Mg2Ir2Ge (space group Immm) by ML-DFT-r2SCAN => interband contribution to ε_2 at 1.25 eV 12.1
TbTi₂Ge₃Pd₂ (space group Cmm2) by ML-DFT-r2SCAN => interband contribution to ε_2 at 1.25 eV 26.5
Ru₆In₂Sn (space group P4₂/mnm) by ML-DFT-r2SCAN => interband contribution to ε_2 at 1.25 eV 45.9
Tc3Mg3O (space group Fd-3m) by ML-DFT-r2SCAN => interband contribution to ε_2 at 1.25 eV 32.3
Sr₂Pt₄AlSn (space group P3̄m1) by ML-DFT-r2SCAN => interband contribution to ε_2 at 1.25 eV 12.2
ScZr₂SbC (space group Pmma) by ML-DFT-r2SCAN => interband contribution to ε_2 at 1.25 eV 22.1
In₃Ni₄Ga₄ (space group P4/m) by ML-DFT-r2SCAN => interband contribution to ε_2 at 1.25 eV 35.6
Ta5SnP2 (space group I4/mcm) by ML-DFT-r2SCAN => interband contribution to ε_2 at 1.25 eV 31.4
NdTiTeS₂ (space group R3̄m) by ML-r²SCAN+rVV10 => interband contribution to ε_2 at 1.25 eV 6.4
Pd₇TiSb₂P₂ (space group I4/mmm) by ML-DFT-r2SCAN => interband contribution to ε_2 at 1.25 eV 44.5
LaPd₅Al₂ (space group C222₁) by ML-DFT-r2SCAN => interband contribution to ε_2 at 1.25 eV 29.0
ordered Mg₀.₅Zn₀.₅Al (space group Cmcm) by ML-DFT-r2SCAN => interband contribution to ε_2 at 1.25 eV 51.5
VCr2Ru (space group F-43m) by ML-DFT-r2SCAN => interband contribution to ε_2 at 1.25 eV 36.4
Y12Mn15Al10In (space group Immm) by ML-DFT-r2SCAN => interband contribution to ε_2 at 1.25 eV 28.6
Mg₆Ni (space group P1̄) by ML-DFT-r2SCAN => interband contribution to ε_2 at 1.25 eV 43.3
ErGa₃Si₄O₄ (space group P2/m) by ML-DFT-r2SCAN => interband contribution to ε_2 at 1.25 eV 1.94